crystal & symmetry & method & elastic stiffness constant C33 [GPa] \\
\hline
In2ScBiO6 & R3 & ML-r2SCAN & 185 \\
Zn2CoLa8 & P-3m1 & ML-r2SCAN & 51 \\
Ca6AlMo3O14 & C2 & ML-r2SCAN+U & 250 \\
AgCO2 & P2_1/c & ML-r2SCAN & 88 \\
InBe2AgS4 & I-42m & ML-r2SCAN+rVV10 and r2SCAN & 111 \\
NbSn & P4/mmm & ML-r2SCAN & 217 \\
GaNiSc2 & R3m & ML-r2SCAN+rVV10 & 142 \\
Au3RhCuCa8 & C222 & ML-r2SCAN & 55 \\
Co2Ga2Ge & P-3m1 & ML-r2SCAN & 288 \\
Pd4LaBa & P6/mmm & ML-r2SCAN & 96 \\
LaMg2AgSe4 & I-42m & ML-r2SCAN+rVV10 & 69 \\
Sr3RuC3P3 & P3m1 & ML-r2SCAN & 124 \\